Estimates, from a fitted model

For each compound: ML-estimated Debye temperature [K]; ML-estimated thermal conductivity [W/(m K)]; ML-estimated bulk modulus B [GPa]
lanthanum magnesium palladium silicide (La0.75Mg2.25Pd4Si4) | 344 18.4 119
niobium cobalt silicide (Nb4Co2Si8) | 554 16.2 183
ScAu4 | 208 49.8 142
Er-Ni-Sn compound ErNi2Sn | 303 13.6 119
Ho6Pd3Si4 | 287 5.5 95
rubidium potassium niobium arsenide (Rb6.95K0.05NbAs4) (Pmn2_1) | 141 0.60 16.9
Eu6Lu2CdAs4S20 | 241 1.16 51
O3SeSi2 | 362 5.8 28.9
Zr-Ni-Fe compound Zr2Ni0.9Fe0.1 | 227 6.2 112
vanadium tantalum oxide (V7.2Ta0.8O15) | 591 2.78 203
Sb(VMg)6 | 394 6.6 83
Hf-Nb-Fe compound HfNbFe | 292 10.1 166
praseodymium nickel nitride (PrNiN2) (P4_3) | 397 6.0 142
LiCoP | 432 15.7 66
CuPb2 | 147 28.8 55
yttrium silver germanide (YAgGe) | 336 2.44 93
Mo2O8Sn | 325 3.86 44.0
cadmium phosphide (CdP) (Pbca) | 259 2.36 66
HfSe8W2 | 160 1.37 23.9
sodium cadmium sulfide (Na2CdS4) | 241 1.22 28.5
rhodium lead phosphide (Rh2PbP) | 229 11.6 124
Sr-Co-Sn compound SrCo2Sn9 | 227 11.1 66
lutetium nickel tungsten oxide (LuNiW2O8) | 379 3.15 169
Sr0.96Ca0.04Ag4Sb2 | 161 5.3 53
molybdenum rhenium silicide (Mo2.85Re2.15Si3) (I4/mcm) | 381 12.8 264
V-Pd-Ga compound VPd2Ga | 241 10.1 163
Ti7Cd2Os2 | 339 17.8 141
lutetium vanadium germanide (LuV2Ge20) | 343 8.2 88
GeSbSeSmTe | 200 0.94 45.0
Ta-Fe compound Ta3Fe7 | 404 11.1 231
Na6P3Rb9Sb2 | 176 0.69 16.9
MnSiIr | 353 9.0 169